# Approximate values from a learned model

When ZnMn₂As₂O₈ (space group C2/c, #15) is calculated with ML-r2SCAN+U shifted to the HSE06 gap, the photon energy at which the direct absorption coefficient reaches 1 μm⁻¹ is 3.92 eV.
When IrLiSe₂ (space group R3̄m, #166) is calculated with ML-r2SCAN shifted to the HSE06 gap, the estimated absorption onset relative to the band gap is 0.243 eV.
When ZrTi3Ge12 (space group P4/mmm) is calculated with ML-r2SCAN meta-GGA, the imaginary part of the dielectric constant due to interband transitions at 0.75 eV is 43.0.
When Cd2Cu4Ni15Bi2Se (space group I4/mmm) is calculated with ML-r2SCAN meta-GGA (remark: probably metallic, and in good metals electrons carry most of the heat), the κ_L,min is 0.91 W m⁻¹ K⁻¹.
When SnAu2Ga2 (space group C2/m) is calculated with ML-r2SCAN meta-GGA, the imaginary part of the dielectric constant due to interband transitions at 3 eV is 11.7.
When Si₂Co₂Al₇ (space group C2/m, #12) is calculated with ML-r2SCAN meta-GGA, the total density of states (TDOS) at E_F is 0.257 per eV per atom.
When Ga₅Ir₆Sc (space group P6̄, #174) is calculated with ML-r2SCAN meta-GGA, the imaginary part of the dielectric constant due to interband transitions at 1.25 eV is 26.9.
When YIn₄Pd₃Sr₂ (space group P4̄m2, #115) is calculated with ML-r2SCAN meta-GGA, the perceptual lightness L* is 82.6.
We ran ML-r2SCAN meta-GGA on AuRhLa (space group P4/mmm, #123) and found that its Fermi-surface rms average of v_F is 6.24 ×10⁵ m/s.
When Zr3RhPd2Al3 (space group P-62m) is calculated with ML-r2SCAN meta-GGA, the elastic modulus c44 is 75.6 GPa.
We ran ML-r2SCAN meta-GGA on Sr5O(SbO4)3 (space group P63/m) and found that its m_h (∥ ab) is 21.4 m_e.
We ran ML-r2SCAN meta-GGA on Pt₄Ag₆In₇Mg₁₁ (space group I4mm, #107) and found that its imaginary part of the dielectric constant due to interband transitions at 0.75 eV is 74.